Calculated results with some random noise added

{"compound": "wurtzite ZnO", "system": "1NN complex of the Ag_Zn substitutional defect with the Li-on-Zn substitution", "method": "approximate HSE06", "remark": "Li_Zn probably holds its hole too weakly here", "binding energy associated with Ag_Zn(+1) + Li_Zn(-1) → Ag_Zn–Li_Zn(0) [eV]": 0.63}
{"compound": "α-quartz SiO2", "system": "complex of a B_Si substitution and a Li_i interstitial", "method": "approximate HSE06", "equilibrium binding energy at the valence band's top [eV]": 0.04}